Surrogate-model predictions

| Formula | Space group | Case | Functional | Remark | Result |
|---|---|---|---|---|---|
| theta-Al<sub>2</sub>O<sub>3</sub> | No. 12 | defect pair of potassium incorporated on the aluminum sublattice and lithium incorporated on the aluminum sublattice (KAl–LiAl) | estimated hybrid DFT (HSE06) | shallow levels aren't counted | E(3-/4-) - E<sub>VBM</sub> 3.32 eV |
| m-HfO<sub>2</sub> | - | defect pair of magnesium incorporated on the hafnium sublattice and molybdenum incorporated on the hafnium sublattice (MgHf–MoHf) | ML-hybrid DFT (HSE06) | shallow levels aren't counted | E(0/-) - E<sub>VBM</sub> 3.09 eV |
| zinc-blende InP | No. 216 | defect pair of zinc incorporated on the indium sublattice and interstitial nitrogen (Zn<sub>In</sub>–N<sub>i</sub>) | ML-hybrid DFT (HSE06) | shallow levels aren't counted | E(0/-) - E<sub>VBM</sub> 1.04 eV |
| 4H-SiC | - | defect pair of magnesium incorporated on the silicon sublattice and interstitial lithium (Mg<sub>Si</sub>–Li<sub>i</sub>) | ML-hybrid DFT (HSE06) | shallow levels aren't counted | E(+/0) - E<sub>VBM</sub> 0.27 eV |
| quartz (SiO<sub>2</sub>) | No. 154 | defect pair of magnesium incorporated on the silicon sublattice and interstitial copper (Mg<sub>Si</sub>–Cu<sub>i</sub>) | surrogate hybrid DFT (HSE06) | shallow levels aren't counted | E(0/-) - E<sub>VBM</sub> 2.83 eV |